Machine-learning estimates, not calculations

## Ni3C(11-23)/NbAu2(10-10) junction
ML-predicted r2SCAN+rVV10 results
ideal work of separation (W_sep): 4.58 J/m2

## Fm-3m LaTe(100) on P4/nmm LaSF(001)
ML-predicted r2SCAN+rVV10 results
remark: this method failed a lab check: work of separation
ideal work of separation (W_sep): 0.68 J/m2

## Y2C(0001)/SrPd2(111) junction
ML-predicted r2SCAN+rVV10 results
ideal work of separation (W_sep): 1.83 J/m2

## Ca3SnO(110)/Tl2PtCl6(110) junction
ML-predicted r2SCAN+rVV10 results
ideal work of separation (W_sep): 1.72 J/m2

## Ni3C(11-23)/Na(110) junction
ML-predicted r2SCAN+rVV10 results
ideal work of separation (W_sep): 1.82 J/m2

## PdAs2(110)/CoPt(100) junction
ML-predicted r2SCAN+rVV10 results
ideal work of separation (W_sep): 2.82 J/m2

## InGaSb2(001) [zincblende (100)]/Ba3P4(100) junction
ML-predicted r2SCAN+rVV10 results
ideal work of separation (W_sep): 0.84 J/m2

## P6422 TaSi2(10-10) on Fm-3m KBr(110)
ML-predicted r2SCAN+rVV10 results
remark: this method failed a lab check: work of separation
ideal work of separation (W_sep): 0.97 J/m2

## Sn(101)/ZnO(0001)B junction
ML-predicted r2SCAN+rVV10 results
remark: this method failed a lab check: work of separation
ideal work of separation (W_sep): 1.56 J/m2

## MoSi2(110)/Cr3C(010) junction
ML-predicted r2SCAN+rVV10 results
ideal work of separation (W_sep): 5.33 J/m2

## MgO(100)/LaN(100) junction
ML-predicted r2SCAN+rVV10 results
ideal work of separation (W_sep): 0.56 J/m2

## Fe2O3(01-12)/CdP2(010) junction
ML-predicted r2SCAN+rVV10 results
ideal work of separation (W_sep): 0.74 J/m2

## Y2C(0001)/In(110) junction
ML-predicted r2SCAN+rVV10 results
ideal work of separation (W_sep): 2.23 J/m2

## Ni3N(10-11)/Y3Ge5(011) junction
ML-predicted r2SCAN+rVV10 results
ideal work of separation (W_sep): 3.19 J/m2

## Ca(001) on top of GeO2(100) (rutile structure)
ML-predicted r2SCAN+rVV10 results
remark: this method failed a lab check: a work of adhesion's change between two substrates
separation work: 2.42 J/m2

## P63/mmc Ti(10-11) on R-3 MgTiO3(01-12)
ML-predicted r2SCAN+rVV10 results
remark: this method failed a lab check: work of separation
ideal work of separation (W_sep): 2.59 J/m2

## TlBiS2(10-14)/ThSe2(101) junction
ML-predicted r2SCAN+rVV10 results
ideal work of separation (W_sep): 0.66 J/m2

## Fm-3m Cu(111) on Fm-3m PtSn2(110)
ML-predicted r2SCAN+rVV10 results
ideal work of separation (W_sep): 2.18 J/m2

## YbPd(110)/In(001) junction
ML-predicted r2SCAN+rVV10 results
ideal work of separation (W_sep): 1.93 J/m2

## P63/mmc Re(10-10) on Pm-3m TmMg(100)
ML-predicted r2SCAN+rVV10 results
ideal work of separation (W_sep): 3.6 J/m2

## NiS(10-11)/Na2PtO2(011) junction
ML-predicted r2SCAN+rVV10 results
remark: this method failed a lab check: work of separation
ideal work of separation (W_sep): 0.72 J/m2

## Cu2MgSiS4(010)/tetragonal GeO2(110) junction
ML-predicted r2SCAN+rVV10 results
ideal work of separation (W_sep): 0.69 J/m2

## PtTe2(0001)/Ni(110) junction
ML-predicted r2SCAN+rVV10 results
ideal work of separation (W_sep): 2.36 J/m2

## Cu(110)/Y5Ge3(10-10) junction
ML-predicted r2SCAN+rVV10 results
ideal work of separation (W_sep): 3.01 J/m2